Learned estimates of DFT results for materials that may not exist (not simulated directly)

We ran ML-r2SCAN shifted to the HSE06 gap on monoclinic Ge1 O9 V3 (No. 15) and found that its predicted absorption onset energy minus bandgap is 0.096 eV. We ran ML-r²SCAN on orthorhombic As4 Ca1 Mo3 Rh6 Ru9 (No. 38) and found that its absorption cross section per particle volume (C$_{abs}$/V) for a small sphere immersed in water, 700 to 1350 nm is 2.75 μm²/μm³.